At the ML-r²SCAN+U level, Li3Pt2O5 (space group P-1) shows an electron density-of-states effective mass of 6 m₀.